CaVPO6 [P-31c] was studied in ML-DFT-r2SCAN, where its effective mass of a hole (m*_h) equals 4 m0.
Within ML-r2SCAN+U, NiZrSnO6 [P-1] is found to have an effective mass of a hole (m*_h) of 3.0 m0.
SnYO2I [Cmcm] was studied in ML-DFT-r2SCAN, where its effective mass of a hole (m*_h) equals 1.1 m0.
Within ML-DFT-r2SCAN, BaSr3Si4O12 [Imma] is found to have an effective mass of a hole (m*_h) of 4 m0.